Predictions of a model fitted to DFT for real and hypothetical materials:

When In(101) (I4/mmm)/Bi2GeO5(100) (Cmc21) is calculated with ML-r2SCAN+rVV10 (remark: this method failed a lab check), the work of separation is 0.83 J/m^2. When C2/c Cu6Sn5(001) on Fm-3m MgO(100), fit 2 is calculated with ML-r2SCAN+rVV10 (remark: this method failed a lab check), the work of separation is 0.63 J/m^2.